Estimates, from a fitted model

# ML-estimated highest optical phonon frequency [cm-1]; ML-estimated thermal conductivity [W/(m K)]; ML-estimated bulk modulus B [GPa]
LiC3: 2033, 23.9, 59
Ba0.91Eu0.09Si3Pd: 358, 18.0, 78
In0.3Bi1.7Se3: 184, 0.61, 45
Mn3Tl12V2Si3S20: 577, 0.473, 29
CoWN3: 880, 14.7, 180
InAs0.19P0.81 (F-43m): 325, 17.5, 66
Zn0.98Cd0.02Te: 186, 8.2, 50
La0.2Sm0.8H0.92I2: 792, 1.29, 26
Ga2WN4: 983, 11.7, 140
LiCuC2: 1973, 9.3, 40
Mg2Mn6O27Sc6Si2: 846, 3.31, 180
NaAgN2 (P4/mmm): 1413, 3.91, 35
Al2Mg2N4Sr: 792, 3.78, 130
KGa3Te5: 244, 1.10, 19
Ba3Ti2O5F4: 743, 1.89, 78
Gd0.99Eu0.01H3O3: 3459, 3.16, 71
Cs2ZnSe2: 221, 0.72, 19
KFe0.08Mn0.92C2: 1543, 5.8, 43
Sn0.8Si0.2Se2: 440, 1.50, 24
Ca0.7Sr0.3CuO2: 609, 4.16, 100
NbTlGe3O9: 987, 1.86, 60
CaH4SeO6: 2499, 1.37, 40
SrSnF4: 458, 1.15, 34
CaSn2: 187, 11.4, 39